A fitted model's guesses for real and hypothetical materials (not first-principles results):

We ran ML-r²SCAN+rVV10 with HSE06 band edges on the Pm-3m Fe4N (100)/Pnma Ca2Si (001) interface (remark: this method failed a lab check) and found that its n-type barrier height is 0.52 eV. When CaSnS2 in P21/c (300 K) is calculated with ML-r²SCAN+rVV10, the κL (isotopically pure) is 2.51 W/mK. When BaMg4S5 in Immm is calculated with ML-r²SCAN and r²SCAN+rVV10, the ion-clamped dielectric constant is 4.95. When the C8H13NO6 (001) surface in P21 (from the bulk band edges) is calculated with ML-r²SCAN, the VBM depth below vacuum is 6.25 eV. When a-Al0.8Ho0.2O1.5 on top of 4H-SiC is calculated with ML-r²SCAN with hybrid band edges (remark: a learned potential made the glass; this method failed a lab check; 4f levels left out), the conduction-edge offset (insulator minus the semiconductor) is 0.90 eV. We ran ML-r²SCAN+U on PbCu6MnW8O32 in P1 and found that its hole eff. mass is 11.8 m_e. We ran ML-r²SCAN+rVV10 with HSE06 band edges on R-3 MgPSe3 (0001) grown on I-42d ZnSnAs2 (110) and found that its valence band offset (film relative to the substrate) is -1.55 eV. We ran ML-r²SCAN+rVV10 on amorphous Te38Sb37W25 (remark: a learned potential made the glass) and found that its mass density (ρ) is 7.55 g/cm³.